Rough figures, taken from calculations and perturbed at random.

The transition level above valence band (+3/+2) obtained with approximate PBE0 for a Sc(Hf)-C(O) pair in HfZrO4 (Pc, atomically ordered alloy) (remark: the host may rearrange around C_O–Sc_Hf(+3)) is 3.69 eV.
Approximate PBE0 predicts the transition level above valence band (+1/-1) for a Na(i)-Zr(Si) pair in α-quartz SiO2 (P3_221) (remark: the host may rearrange around Zr_Si–Na_i(-1)) to be 6.7 eV.
For a V(Al) center in alpha-Al2O3 (remark: v_Al can rearrange into a lower defect), approximate DFT-r2SCAN gives the transition level above valence band (0/-1) as 0.52 eV.
In the approximate PBE0 description of a Sr(Hf)-Al(Hf) pair in HfZrO4 (Pc, atomically ordered alloy) (remark: the host may rearrange around Al_Hf–Sr_Hf(-1)), the transition level above valence band (-1/-3) is about 2.3 eV.
In the approximate DFT-r2SCAN description of In vacancy in zinc-blende InP (F-43m) (remark: v_In can rearrange into a lower defect), the transition level above valence band (-1/-2) is about 0.5 eV.
With approximate PBE0, the transition level above valence band (+1/-1) for a Ti(Al)-Ge(Al) pair in sapphire (Al2O3) is about 5.83 eV.
The short answer is that the approximate PBE0 transition level above valence band (+1/0) for an O(i)-Zr(Si) pair in low quartz (SiO2) is about 1.9 eV.
If approximate DFT-HSE06 is used for a V(C)-Mg(Si) pair in 4H-SiC, the resulting transition level above valence band (+1/0) is about 0.4 eV.
Note on Lu on Hf's site next to Zr on Hf's site in monoclinic HfO2 (P21/c): transition level above valence band (0/-1) with approximate DFT-HSE06 is 0.0 eV.
This section concerns C on Si's site next to a vacancy of Si in β-Si3N4 (P63/m) (remark: the host may rearrange around C_Si–v_Si(-1); the host may rearrange around C_Si–v_Si(-2); C_Si–v_Si can rearrange into a lower defect), whose transition level above valence band (-1/-2) in approximate DFT-HSE06 is 2.38 eV.
System: a V(La)-Hf(La) pair in hexagonal La2O3; functional: approximate PBE0; transition level above valence band (+1/0): about 1.15 eV.
The approximate DFT-HSE06 result for the transition level above valence band (+8/+6) of a S(O) center in monoclinic HfO2 (remark: S_O(+8) may not be converged; the host may rearrange around S_O(+6); S_O(+6) may not be converged) is 0.34 eV.
Approximate DFT-r2SCAN transition level above valence band (+2/+1) for a Zr(Al)-Zn(Al) pair in alpha-Al2O3: -0.40 eV.
Property: transition level above valence band (0/-2); system: interstitial O next to interstitial O in cubic Y2O3 (Ia-3); approximate DFT-HSE06 value: 1.6 eV.
Turning to a Sn(Ga)-N(O) pair in monoclinic Ga2O3, the approximate DFT-r2SCAN transition level above valence band (+2/+1) amounts to about -0.03 eV.
The approximate DFT-HSE06 value of the transition level above valence band (+1/0) for a V(Si)-V(Si) pair in Si is about 0.1 eV.
Within approximate PBE0, the transition level above valence band (-1/-2) for a Ti(Hf)-Al(Zr) pair in HfZrO4 (Pc, atomically ordered alloy) comes to about 4.3 eV.
Note that the approximate DFT-HSE06 transition level above valence band (+1/0) for a Zr(Al)-Be(Al) pair in AlN is about 0.1 eV.
